Surrogate-model predictions

Nb₄O₅(201) on cubic zirconia(111)
functional: ML-estimated r²SCAN+rVV10
remark: this method failed a lab check: work of separation
work of separation: 1.41 J/m²

indium(001) on cubic gallium nitride (111)A
functional: ML-estimated r²SCAN+rVV10
remark: this method failed a lab check: work of separation
work of separation: 2.18 J/m²

P63/mmc Tc(0001) on P6/mmm La10Si8O3(10-10)
functional: ML-estimated r²SCAN+rVV10
work of separation: 3.14 J/m²

Fm-3m TiC(100) on Im-3m Li(110)
functional: ML-estimated r²SCAN+rVV10
work of separation: 1.81 J/m²

Pnma NiGe(001) on P21/c HfO2(10-1)
functional: ML-estimated r²SCAN+rVV10
remark: this method failed a lab check: work of separation
work of separation: 1.26 J/m²

nickel antimonide (101̄1) on magnesium(0001)
functional: ML-estimated r²SCAN+rVV10
work of separation: 1.94 J/m²

Pt₃Ge₂(101) on potassium oxide (111)
functional: ML-estimated r²SCAN+rVV10
remark: this method failed a lab check: work of separation
work of separation: 0.97 J/m²

lithium hydride (100) on copper(I) bromide (100)
functional: ML-estimated r²SCAN+rVV10
work of separation: 0.55 J/m²

barium hexafluorostannate (101̄0) on Bi₂TeO₆(010)
functional: ML-estimated r²SCAN+rVV10
work of separation: 0.77 J/m²

P63mc InN(10-10) on I41/a BaMoO4(101)
functional: ML-estimated r²SCAN+rVV10
work of separation: 0.9 J/m²

ruthenium(101̄0) on calcium carbonate (101̄4)
functional: ML-estimated r²SCAN+rVV10
remark: this method failed a lab check: work of separation
work of separation: 0.95 J/m²

nickel(II) sulfide (112̄0) on lanthanum oxychloride (001)
functional: ML-estimated r²SCAN+rVV10
remark: this method failed a lab check: work of separation
work of separation: 0.29 J/m²